Calculated results with some random noise added

approximate HSE06 predicts that a Ga_{Al}-F_{O} pair in theta-Al2O3 has an Eb ((F_{O}-Ga_{Al}) (q = +1) from F_{O} (q = +1) + Ga_{Al} (q = 0), > 0 is attractive) of -0.53 eV.